| Crystal | Symmetry | Case | Theory | Remark | Result |
|---|---|---|---|---|---|
| Ca3FeAu4 intermetallic | P4/mmm, no. 123 | - | ML-r2SCAN meta-GGA | - | bulk modulus B 66 GPa |
| amorphous Fe60W16Zr14Ni10 alloy | - | - | ML-r2SCAN meta-GGA | a learned potential made the glass | mass per unit volume 9.78 g/cm³ |
| lithium bismuth hydride (LiBiH4) | P42/n, no. 86 | (210)-oriented surface | ML-r2SCAN meta-GGA | - | ionization potential 5.83 eV |
| indium(101) contact to monolayer lead iodide | - | - | ML-r2SCAN+rVV10 | - | work per unit area to rigidly separate the interface 0.26 J/m^2 |
| ZrPdCu4 | F-43m | (110) surface | ML-r2SCAN meta-GGA | - | surface formation energy 1.99 J/m^2 |
| Fm-3m BaF2(111) on F-43m GaAs(111)B, fit 2 | - | - | ML-r2SCAN+rVV10 with HSE06 band edges | - | valence band lineup (BaF2 measured from GaAs) -5.08 eV |
| monolayer PtSe2 on PtTe | - | - | ML-r2SCAN+rVV10 with HSE06 band edges | this method failed a lab check | barrier height Φ_Bn 0.84 eV |
| cesium chromium bromide (Cs3CrBr6) | R-3c, no. 167 | - | ML-r2SCAN+U+rVV10 | - | electron band mass 9.1 mₑ |
| Ba4Al4Ge4RuPt | C2/m, no. 12 | - | ML-r2SCAN meta-GGA | - | free-carrier plasma frequency 2.44 eV |
| bcc Cr | - | dilute solid solution of molybdenum | ML-r2SCAN meta-GGA | - | solution energy relative to the elemental solute 0.59 eV |
| largely disordered SbW on amorphous Al2O3 with 4.5 O/nm² between them | - | - | ML-r2SCAN meta-GGA | a learned potential made the glass | unrelaxed W_ad 1.47 J/m^2 |
| Eu4Gd2Sn2Pb4O21 | Fd-3m, no. 227 | - | ML-r2SCAN0 | - | static dielectric constant ε_0 16.6 |